Machine-learning estimates, not calculations

tetragonal ZrO2 (P42/nmc), interstitial In (In_i) diffusion, charge state +3
functional: ML-estimated DFT (r2SCAN)
migration barrier: 2.17 eV

monoclinic HfO2, Cd_Hf–Sc_Hf complex
functional: estimated hybrid DFT (HSE06)
Eb (Fermi level at the host's own trapped hole's level, positive means attraction): 0.52 eV

4H-SiC, Au_C–F_i complex
functional: ML-hybrid DFT (HSE06)
remark: shallow levels aren't counted
(2+/1+) level relative to the valence band maximum: 0.48 eV

alpha-Al2O3, Cu_i–O_i complex
functional: ML-hybrid DFT (HSE06)
Eb (neutral pair from neutral constituents, positive means attraction): 4.56 eV

Ga1 N1, Nb_Ga–Sn_Ga complex
functional: ML-predicted hybrid DFT (HSE06)
Eb ((Nb_Ga–Sn_Ga)••• from Nb_Ga•• + Sn_Ga•, positive means attraction): -0.86 eV